Crystal	Method	Remark	Barrier height ΦBn [eV]
PdCoO2 on diamond(110)	ML-r2SCAN with HSE06 band edges	this method failed a lab check	3.4
YPt3 on β-Ga2O3(010)	ML-r2SCAN with HSE06 band edges	this method failed a lab check	0.5
Hf2Au on ZnTe(001)	ML-r2SCAN with HSE06 band edges	this method failed a lab check	1.1
Ge(001) with a ZrIr2 overlayer	ML-r2SCAN with HSE06 band edges	this method failed a lab check	0.4
Si(110) with a MgRh overlayer	ML-r2SCAN with HSE06 band edges	this method failed a lab check	0.6
SiGe(001) with a PtGe overlayer	ML-r2SCAN with HSE06 band edges	this method failed a lab check	0.9
BP(001) with an YAg overlayer	ML-r2SCAN with HSE06 band edges	this method failed a lab check	0.8
GaN(000-1) with a WC overlayer	ML-r2SCAN with HSE06 band edges	this method failed a lab check	0.5
4H-SiC(000-1) with a NiZn overlayer	ML-r2SCAN with HSE06 band edges	this method failed a lab check	1.2
AlGaSb2(110) with a MoN overlayer	ML-r2SCAN with HSE06 band edges	this method failed a lab check	0.5
Si(111) with a Zr3Fe overlayer, with Ca segregation	ML-r2SCAN with HSE06 band edges	this method failed a lab check	0.3
GaN(000-1) with a Fe5Si3 overlayer	ML-r2SCAN with HSE06 band edges	this method failed a lab check	0.4
3C-SiC(001) with a HfH2 overlayer	ML-r2SCAN with HSE06 band edges	this method failed a lab check	0.4
TiSb2 on Si(001), with segregated S	ML-r2SCAN with HSE06 band edges	this method failed a lab check	0.3
β-Ga2O3(100) with a Ti5Sn3 overlayer	ML-r2SCAN with HSE06 band edges	this method failed a lab check	0.1
β-Ga2O3(010) with a VSi2 overlayer	ML-r2SCAN with HSE06 band edges	this method failed a lab check	0.3
ZnO(10-10) with a Hf5Ge3 overlayer	ML-r2SCAN with HSE06 band edges	this method failed a lab check	-0.3
NbB on diamond(110)	ML-r2SCAN with HSE06 band edges	this method failed a lab check	4.3
LaPt5 on O-terminated diamond(001)	ML-r2SCAN with HSE06 band edges	this method failed a lab check	3.7
Si(110) with a TiAl overlayer, with Ca segregation	ML-r2SCAN with HSE06 band edges	this method failed a lab check	0.3
Zr3Au on AlN(10-10)	ML-r2SCAN with HSE06 band edges	this method failed a lab check	2.4
Nb6C5 on InGaP2(001)	ML-r2SCAN with HSE06 band edges	this method failed a lab check	0.7
TaB2 on GaN(000-1)	ML-r2SCAN with HSE06 band edges	this method failed a lab check	0.9
Ge(110) with a LaPd3 overlayer	ML-r2SCAN with HSE06 band edges	this method failed a lab check	0.6
Ta2AlC on SiGe(110)	ML-r2SCAN with HSE06 band edges	this method failed a lab check	0.5
ScNi2Ga on AlN(000-1)	ML-r2SCAN with HSE06 band edges	this method failed a lab check	1.6
Sc3In on Si(110), with segregated S	ML-r2SCAN with HSE06 band edges	this method failed a lab check	0.3
ZnO(0001) with a RhIn overlayer	ML-r2SCAN with HSE06 band edges	this method failed a lab check	-0.2
β-Ga2O3(001) with an Y3Si5 overlayer	ML-r2SCAN with HSE06 band edges	this method failed a lab check	-0.1
GaAs(001) with a ZrRu overlayer	ML-r2SCAN with HSE06 band edges	this method failed a lab check	0.5
Sc3Si5 on AlP(001)	ML-r2SCAN with HSE06 band edges	this method failed a lab check	0.3
GaN(000-1) with an Au3In overlayer	ML-r2SCAN with HSE06 band edges	this method failed a lab check	2.0